Estimates, from a fitted model

For each compound: ML-estimated bandgap [electronvolts]; ML-estimated Debye temperature [K]
In1 Li1 O12 P4, 5.98 469
Sn5Mo4S10, 1.04 254
SbRuS, 0.95 420
Ag₀.₆Cu₁.₄ZnSnS₄, 1.50 282
Cu1 Ga1 La3 S7, 2.46 289
NNbSe2O7, 3.39 303
In₀.₁₂Al₀.₉Br₀.₈₈P₀.₁, 1.97 203
Na₃YC₂.₇₆Cu₀.₂₄O₉, 3.55 431